Task: estimate the ML-r2SCAN with HSE06 band edges result for a vacant oxygen site (Va_{O}) in Bi4Zn20CO23 [C2/m] (remark: further charges may be stable).
Answer: (0/1−) level relative to the valence band maximum 1.7 eV

Q: What does ML-HSE06 give for Sb on Sn's site in Ca2PtSnO6 [P21/c] (remark: further charges may be stable)?
A: The (0/1−) level relative to the valence band maximum is 2.5 eV.

Q: What does ML-HSE06 give for P vacancy in C7H10Al3FNO12P3 [P-1] (remark: further charges may be stable)?
A: The (0/1−) level relative to the valence band maximum is 3.7 eV.

Task: estimate the ML-r2SCAN+rVV10 with HSE06 band edges result for a vacant zinc site (Va_{Zn}) in In2Zn3Se6 [R3] (remark: further charges may be stable).
Answer: (0/1−) level relative to the valence band maximum 0.8 eV

Q: What does ML-HSE06 give for antisite S on the Re sublattice in monoclinic Cs<sub>2</sub>Mn<sub>3</sub>Zn<sub>3</sub>Re<sub>2</sub>S<sub>11</sub> [C2/c] (remark: further charges may be stable)?
A: The (0/1−) level relative to the valence band maximum is 1.0 eV.

Task: estimate the ML-r2SCAN+rVV10 with HSE06 band edges result for a phosphorus atom occupying a sulfur lattice site (P_{S}) in rubidium disulfide [P-62m] (remark: further charges may be stable).
Answer: (0/1−) level relative to the valence band maximum 1.9 eV

Q: What does ML-DD-RSH-CAM give for an antimony-on-selenium antisite (Sb_{Se}) in Nd4ZnSb4Se [R3m] (remark: further charges may be stable; 4f levels left out)?
A: The (0/1−) level relative to the valence band maximum is 0.0 eV.

Task: estimate the ML-r2SCAN with HSE06 band edges result for Mn on Ti's site in BaTi4O9 [Pmmn] (remark: further charges may be stable).
Answer: (0/1−) level relative to the valence band maximum 2.9 eV

Q: What does ML-r2SCAN with HSE06 band edges give for Ag on Mg's site in MgBeS2 [I-42d] (remark: further charges may be stable)?
A: The (0/1−) level relative to the valence band maximum is 1.6 eV.

Task: estimate the ML-r2SCAN with HSE06 band edges result for a lithium atom occupying a magnesium lattice site (Li_{Mg}) in Mg3Cs4H10 [Cmce] (remark: further charges may be stable).
Answer: (0/1−) level relative to the valence band maximum 1.5 eV

Task: estimate the ML-HSE06 result for a calcium atom occupying a gallium lattice site (Ca_{Ga}) in Ga4GeO8 [C2/m] (remark: further charges may be stable).
Answer: (0/1−) level relative to the valence band maximum 1.0 eV

Task: estimate the ML-HSE06 result for a manganese atom occupying a scandium lattice site (Mn_{Sc}) in Sc2TeS2 [Immm] (remark: further charges may be stable).
Answer: (0/1−) level relative to the valence band maximum 0.2 eV

Task: estimate the ML-r2SCAN with HSE06 band edges result for an iron atom occupying a gallium lattice site (Fe_{Ga}) in SnGa4S7 [Pc] (remark: further charges may be stable).
Answer: (0/1−) level relative to the valence band maximum 1.5 eV

Task: estimate the ML-r2SCAN with HSE06 band edges result for a selenium atom occupying a phosphorus lattice site (Se_{P}) in ordered Ga0.25Al0.75P [P-43m] (remark: further charges may be stable).
Answer: (0/1−) level relative to the valence band maximum 2.5 eV

Task: estimate the ML-r2SCAN+rVV10 with HSE06 band edges result for a cobalt atom occupying a germanium lattice site (Co_{Ge}) in CdAg2GeSe4 [I-42m] (remark: further charges may be stable).
Answer: (0/1−) level relative to the valence band maximum 0.4 eV

Q: What does ML-r2SCAN with HSE06 band edges give for a magnesium atom occupying a gallium lattice site (Mg_{Ga}) in ordered AgGa0.5In0.5Se2 [I-4] (remark: further charges may be stable)?
A: The (0/1−) level relative to the valence band maximum is 0.0 eV.

Task: estimate the ML-HSE06 result for As on O's site in Zn2OS [I-42d] (remark: further charges may be stable).
Answer: (0/1−) level relative to the valence band maximum 1.5 eV

Q: What does ML-HSE06 give for a carbon atom occupying an arsenic lattice site (C_{As}) in boron subarsenide (B6As) (remark: further charges may be stable)?
A: The (0/1−) level relative to the valence band maximum is 0.4 eV.

Task: estimate the ML-r2SCAN+rVV10 with HSE06 band edges result for an antimony atom occupying a tellurium lattice site (Sb_{Te}) in zinc telluride [P6_3mc] (remark: further charges may be stable).
Answer: (0/1−) level relative to the valence band maximum 0.2 eV

Task: estimate the ML-DD-RSH-CAM result for an arsenic atom occupying a sulfur lattice site (As_{S}) in ordered KCuSe0.5S0.5 [Amm2] (remark: further charges may be stable).
Answer: (0/1−) level relative to the valence band maximum 2.2 eV

Task: estimate the ML-HSE06 result for a vacant arsenic site (Va_{As}) in BaAs2Se4 [P2_1/c] (remark: further charges may be stable).
Answer: (0/1−) level relative to the valence band maximum 0.7 eV

Q: What does ML-HSE06 give for a vacant carbon site (Va_{C}) in ReH7C2O5 [P-1] (remark: further charges may be stable)?
A: The (0/1−) level relative to the valence band maximum is 3.7 eV.

Task: estimate the ML-r2SCAN+rVV10 with HSE06 band edges result for a vacant antimony site (Va_{Sb}) in MgSiAsSb [I2_12_12_1] (remark: further charges may be stable).
Answer: (0/1−) level relative to the valence band maximum 0.6 eV

Q: What does ML-r2SCAN+rVV10 with HSE06 band edges give for an arsenic atom occupying a tellurium lattice site (As_{Te}) in ordered ZnTe0.75Se0.25 [P-43m] (remark: further charges may be stable)?
A: The (0/1−) level relative to the valence band maximum is 0.1 eV.

Task: estimate the ML-DD-RSH-CAM result for Li on Zn's site in ZnAl2O4 [Fd-3m] (remark: further charges may be stable).
Answer: (0/1−) level relative to the valence band maximum 2.1 eV

Task: estimate the ML-r2SCAN with HSE06 band edges result for a carbon atom occupying an arsenic lattice site (C_{As}) in Al5As3S3 [Pmm2] (remark: further charges may be stable).
Answer: (0/1−) level relative to the valence band maximum 0.2 eV

Task: estimate the ML-DD-RSH-CAM result for Li on Cd's site in CdAl4As4Se [R3m] (remark: further charges may be stable).
Answer: (0/1−) level relative to the valence band maximum 0.4 eV

Q: What does ML-HSE06 give for a gallium atom occupying a zinc lattice site (Ga_{Zn}) in ZnRb2H4 [Pnma] (remark: further charges may be stable)?
A: The (0/1−) level relative to the valence band maximum is 4.0 eV.

Task: estimate the ML-r2SCAN with HSE06 band edges result for an indium atom occupying a germanium lattice site (In_{Ge}) in ordered MgSn0.5Ge0.5P2 [I-4] (remark: further charges may be stable).
Answer: (0/1−) level relative to the valence band maximum 0.2 eV

Q: What does ML-r2SCAN with HSE06 band edges give for Co on Mg's site in Ca2MgO3 [P-3m1] (remark: further charges may be stable)?
A: The (0/1−) level relative to the valence band maximum is 4.2 eV.

Q: What does ML-HSE06 give for a gallium atom occupying a manganese lattice site (Ga_{Mn}) in manganese dibromide [Ibam] (remark: further charges may be stable)?
A: The (0/1−) level relative to the valence band maximum is 2.4 eV.

Q: What does ML-r2SCAN with HSE06 band edges give for a calcium interstitial (Ca_{i}) in In2CaF8 [Cc] (remark: further charges may be stable)?
A: The (0/1−) level relative to the valence band maximum is 6.3 eV.